ML-r2SCAN+rVV10 predicts that PbWO$_4$(101) (scheelite type) covered by Y(0001) has an interfacial distance of 1.6 Å.

ML-r2SCAN shifted to the HSE06 gap + spin-orbit coupling predicts that trigonal La$_6$H$_6$ICl$_2$F$_9$ (P3m1) has a RI at 589 nm (polarization ⊥ c) of 1.9.

ML-r2SCAN meta-GGA predicts that tetragonal Y$_2$Ge$_2$Bi (P4/mbm) has an intensity reflection coefficient at 550 nm of 55 %.

ML-r2SCAN + spin-orbit coupling gives orthorhombic Cs$_2$BeS$_2$ (Ibam) a magnitude of the conduction-band spin splitting of 0 meV.

ML-r2SCAN meta-GGA predicts that Sc18GeO6N11 (Pmm2) has a magnetic moment of 0.00 Bohr magnetons per atom.

ML-r2SCAN meta-GGA gives triclinic Sc$_4$Al$_{15}$Ag$_{14}$ (P$\bar{1}$) a formation energy with SOC of -0.2 eV per atom.

ML-r2SCAN with HSE06 band edges predicts that substitutional F on the O site (FO) in monoclinic Mg$_2$ZnO$_3$ (Cc) (remark: further charges may be stable) has a (-1/0) CTL below the CBM of 0.0 eV.

ML-r2SCAN+rVV10 predicts that CoAl(110) on Ta-ended TaN(10−11) (tungsten carbide structure) has an interfacial distance of 2.3 Å.

ML-r2SCAN meta-GGA predicts that Nb13Sn3PRuPt (P4mm) has an optical absorption per unit volume of a small spherical particle in water between 400 and 700 nm of 11 μm²/μm³.

ML-r2SCAN+rVV10 shifted to the HSE06 gap predicts that monoclinic BaMgGaGeN (P2$_1$/m) has a Δn(589 nm) of 0.9.

ML-r2SCAN+rVV10 predicts that tetragonal Rb$_2$HgPdCl$_6$ (I4/mmm) has an energy separation to the next conduction band of 2.0 eV.

ML-r2SCAN meta-GGA gives tetragonal CaIr$_2$GeMn (P4/nmm) a density of states at the Fermi energy of 0.35 per eV per atom.

ML-r2SCAN+U predicts that KNi2CoF8 (Cmmm) (at 300 K) has a κ$_{lat}$ (grain size 100 nm) of 2.9 W m-1 K-1.

ML-r2SCAN + spin-orbit coupling predicts that Y6P21Rh9N14 (P1) has a linear-in-k valence-band spin-splitting parameter of 0.109 eV Å.

ML-r2SCAN meta-GGA gives hexagonal Sr$_2$Cu$_3$ZnAs$_4$ (P6$_3$/mmc) (remark: probably metallic, and in good metals electrons carry most of the heat) a minimum lattice contribution to the thermal conductivity of 0.69 W m-1 K-1.

ML-HSE06 hybrid DFT gives substitutional N on the O site (NO) in tetragonal Ba$_2$OTe (P4/nmm) (remark: further charges may be stable) a (-1/0) CTL below the CBM of 0.8 eV.

ML-r2SCAN meta-GGA gives triclinic RbAgBi$_6$S$_2$N$_8$O$_9$ (P$\bar{1}$) an energy separation to the next conduction band of 0.4 eV.

ML-r2SCAN+rVV10 gives monoclinic C$_{14}$H$_{19}$InO$_4$ (P2$_1$) a mass density of 1.8 g cm⁻³.

ML-HSE06 hybrid DFT gives trigonal Ba$_2$MgAlN$_3$ (P$\bar{3}$1c) an estimated band gap including spin-orbit coupling of 1.8 eV.

ML-r2SCAN shifted to the HSE06 gap gives trigonal LaGd$_3$As$_4$O$_{16}$ (P3$_1$21) an estimated offset of the absorption onset above the band gap of 0.30 eV.

ML-r2SCAN meta-GGA gives monoclinic Si$_8$Sn$_{21}$Te$_3$Pd$_{16}$ (C2/c) a Fermi-surface rms average of v$_F$ of 5.4 ×10⁵ m/s.

ML-r2SCAN shifted to the HSE06 gap predicts that orthorhombic CaDyAgSe$_3$ (Pmc2$_1$) (remark: 4f levels left out) has an estimated offset of the absorption onset above the band gap of 0.49 eV.

ML-r2SCAN with HSE06 band edges gives Co on Li's site in Li2GeO3 (Cmc21) (in the growth that favours it most) (remark: further charges may be stable) a defect formation energy at the valence band maximum (q = -1) of 6.6 eV.

ML-r2SCAN+rVV10 gives orthorhombic Sr(FH$_3$)CO$_3$ (Pna2$_1$) an electron effective mass along c of 2.0 m_e.